Surrogate-model predictions

ML-HSE06 gives a sulfur substitutional on oxygen complexed with an iodine substitutional on oxygen in baddeleyite-type HfO2 a binding energy (positive if they attract) (I_O(+1) + S_O(0) → I_O–S_O(+1)) of 0.65 eV.